Machine-learning estimates, not calculations

| Crystal | System | Method | Pair binding energy (v_O(0) + Li_i(+1) → v_O–Li_i(+1)) [eV] |
|---|---|---|---|
| monoclinic HfO2 | single O vacancy with the Li interstitial as its nearest neighbour | surrogate HSE06 | 0.69 |